Surrogate-model predictions for real and hypothetical materials

Formula	Method	Remark	Static k value
amorphous LaSiOx (La:Si = 85:15)	ML-DFT-r2SCAN	a learned potential made the glass	23.5
amorphous Sn60Ga21Al13In6 oxide	ML-DFT-r2SCAN	a learned potential made the glass	13.5
amorphous Ga–N (68 at.% Ga and 32 at.% N, 2.591 g/cm3)	ML-DFT-r2SCAN	a learned potential made the glass	16.7
amorphous SnAlOx (Sn:Al = 76:24)	ML-DFT-r2SCAN	a learned potential made the glass	13.5
amorphous Ge–As–P–Te (31 at.% Ge, 23 at.% As, 22 at.% P and 24 at.% Te)	ML-DFT-r2SCAN	a learned potential made the glass	23.1
amorphous Zn66S26Ti8 oxide	ML-DFT-r2SCAN	a learned potential made the glass	10.9
amorphous Si10Ge6Te61Se23	ML-DFT-r2SCAN	a learned potential made the glass	19.8
amorphous B0.54Si0.28Ca0.18Ox	ML-DFT-r2SCAN	a learned potential made the glass	5.49
amorphous Se98Ti2 oxynitride with 52% N	ML-DFT-r2SCAN	a learned potential made the glass	9.6
amorphous Al0.63La0.29Te0.08Ox	ML-DFT-r2SCAN	a learned potential made the glass	14.1
amorphous yttrium silicon aluminum oxynitride (Y0.37Si0.34Al0.29O1.278N0.262)	ML-DFT-r2SCAN	a learned potential made the glass	11.4
amorphous Ge46As12Te37Se5	ML-DFT-r2SCAN	a learned potential made the glass	26.8
amorphous La38Si25Sr24Hf13 oxide	ML-DFT-r2SCAN	a learned potential made the glass	16.0
amorphous lanthanum hafnium silicon aluminum oxynitride (La0.75Hf0.12Si0.09Al0.04O1.354N0.167)	ML-DFT-r2SCAN	a learned potential made the glass	24.0
amorphous zirconium yttrium hafnium oxynitride (Zr0.67Y0.19Hf0.14O0.762N0.762)	ML-DFT-r2SCAN	a learned potential made the glass	27.0
amorphous Si50K27P23 oxide	ML-DFT-r2SCAN	a learned potential made the glass	5.20